Surrogate-model predictions

| crystal | method | work of separation (WoS) [J/m²] |
|---|---|---|
| HoHg(110)/IrSi(101) | ML-r²SCAN+rVV10 | 2.82 |
| MgF₂(110)/ZrCoBi(100) | ML-r²SCAN+rVV10 | 0.58 |
| PbClF(001)/KMgF₃(100) | ML-r²SCAN+rVV10 | 0.45 |
| Ni₂B(101)/PdCoO₂(0001) | ML-r²SCAN+rVV10 | 4.83 |